Machine-learning estimates, not calculations

I4/mcm CuAl2(110)/Cmcm TaB(111) interface; surrogate r²SCAN+rVV10; work of separation 3.48 J/m²
P42/mnm IrO2(101) on P-3m1 CaMg2As2(10-11); surrogate r²SCAN+rVV10 (remark: this method failed a lab check: work of separation); work of separation 1.61 J/m²
Pm-3m Ti3AlC(110) on I4/mmm Ba2ZrS4(001); surrogate r²SCAN+rVV10 (remark: this method failed a lab check: work of separation); work of separation 1.75 J/m²
P-3m1 HfS2(0001)/Fm-3m Na2Se(111) interface; surrogate r²SCAN+rVV10; work of separation 0.31 J/m²
Pnma MgB4(100) on P212121 BaSiO3(001); surrogate r²SCAN+rVV10; work of separation 1.03 J/m²
P6/mmm SrAg5(10-10)/Pbcm PbO(100) interface; surrogate r²SCAN+rVV10 (remark: this method failed a lab check: work of separation); work of separation 0.7 J/m²
P42/n Hf3Ge(100)/Pm-3m TbHg(100) interface; surrogate r²SCAN+rVV10; work of separation 3.32 J/m²
Fm-3m Al(111) on P213 PdGa(100); surrogate r²SCAN+rVV10; work of separation 2.25 J/m²
Fm-3m Au(100)/Pm-3n Nb3Te(100) interface; surrogate r²SCAN+rVV10; work of separation 3.26 J/m²
Cmcm NiB(111) on P4/nmm LaOCl(001); surrogate r²SCAN+rVV10 (remark: this method failed a lab check: work of separation); work of separation 0.36 J/m²
Fd-3m HfW2(100) on Pbca ZnAs(100); surrogate r²SCAN+rVV10 (remark: this method failed a lab check: work of separation); work of separation 3.67 J/m²
I4/mcm Co2B(101) on F-43m BAs(110); surrogate r²SCAN+rVV10 (remark: this method failed a lab check: work of separation); work of separation 2.71 J/m²
F-43m ScAuSn(110)/Fm-3m SnTe(100) interface; surrogate r²SCAN+rVV10; work of separation 1.44 J/m²
P-3m1 Ag2F(10-10)/Fm-3m Co2FeAl(110) interface; surrogate r²SCAN+rVV10; work of separation 2.09 J/m²
P42/nmc HfO2(001)/P-43m Cu3NbSe4(100) interface; surrogate r²SCAN+rVV10; work of separation 0.64 J/m²
Pm-3m K3AuO(110)/P-3m1 MgI2(0001) interface; surrogate r²SCAN+rVV10; work of separation 0.19 J/m²